Approximate values: calculated results with some random noise added.

The predicted migration barrier (in all three dimensions) for Au migration by the vacancy mechanism in Ir (Fm-3m, fcc, on Ir's site, paired with a vacancy of Ir), using approximate r²SCAN, is about 2.8 eV.
In this work, the migration barrier (in all three dimensions) for In-vacancy-assisted migration of In-site Fe in bixbyite In$_{2}$O$_{3}$ (charge state -3, unpaired electrons: 5) at the approximate HSE level is about 1.83 eV.
Going by approximate HSE, the migration barrier (in all three dimensions) for Mo hopping between interstitial positions in zinc-blende BN (charge state +2) should be 1.7 eV.
Approximate r²SCAN | Zr hopping between interstitial positions in 3C-SiC (charge state +2) (remark: If the spin changes on the way, to 2 unpaired electrons, the barrier in r2SCAN could be as low as 1.84 eV) | migration barrier (in all three dimensions) | 1.99 eV
Based on approximate r²SCAN, the migration barrier (along [1 0 0]) for O-vacancy-assisted migration of O-site S in polar orthorhombic HfO$_{2}$ (charge state 0) (remark: At the highest saddle the closed shell isn't the lowest electronic state) is estimated at 2.68 eV.
According to approximate HSE, the migration barrier (along [0 0 1]) for Sb hopping between interstitial positions in β-Ga$_{2}$O$_{3}$ (charge state +5) (remark: r2SCAN's barrier changed by +0.42 eV from the smaller supercell to the larger, so it may not be converged in the cell's size; In r2SCAN a form with the displaced host atom further from the guest, or the host further rearranged, lies up to 0.7 eV below the lowest compact form; The r2SCAN search in 90 sites also met a path whose top is at only about 1.3 eV) equals about 1.85 eV.
Approximate HSE puts the migration barrier (in all three dimensions) for K hopping between interstitial positions in zinc-blende GaAs (charge state +1) at 1.81 eV.
With exchange and correlation described by approximate r²SCAN, the migration barrier (within the (0 0 1) plane) for Fe migration by the interstitial mechanism in GaN (P63mc, wurtzite, charge +2, unpaired electrons: 4) is about 0.67 eV.
At the approximate HSE level, the migration barrier (in all three dimensions) for Sn migration by the interstitial mechanism in TiO2 (I41/amd, anatase, charge +4) (remark: In r2SCAN a form with the displaced host atom further from the guest, or the host further rearranged, lies up to 0.2 eV below the lowest compact form) is about 2.00 eV.
In this work, the migration barrier (in all three dimensions) for Co migration by the interstitial mechanism in SiC (F-43m, 3C, charge +1, unpaired electrons: 2) at the approximate HSE level is about 2.06 eV.
For a system consisting of Si hopping between interstitial positions in zinc-blende InP (charge state +2), the approximate r²SCAN migration barrier (in all three dimensions) is 1.26 eV.
The table lists the approximate r²SCAN migration barrier (within the (0 0 1) plane) for Br hopping between interstitial positions in wurtzite GaN (charge state +1) (remark: In r2SCAN a form with the displaced host atom further from the guest, or the host further rearranged, lies up to 0.2 eV below the lowest compact form) as 1.2 eV.
Q: What is the approximate HSE migration barrier (along [0 1 0]) for As hopping between interstitial positions in β-Ga$_{2}$O$_{3}$ (charge state +3)? A: 0.93 eV.
